crystal	functional	remark	ΦBn [eV]
Co2FeAl(110)/PrOBr(001)	ML-r²SCAN+rVV10 with HSE06 band edges	this method failed a lab check; 4f levels left out	1.85
Zr2Ni(211)/hexagonal CdSe(11-20)	ML-r²SCAN+rVV10 with HSE06 band edges	this method failed a lab check	-0.29